Output of a DFT surrogate for known or invented materials.

formula  symmetry  theory  result
Zn4CdHgS6  Cc  ML-r2SCAN and r2SCAN+rVV10  birefringence 0.03
In-Sn compound InSn4  Immm  ML-r²SCAN  states at the Fermi level 0.47 per eV per atom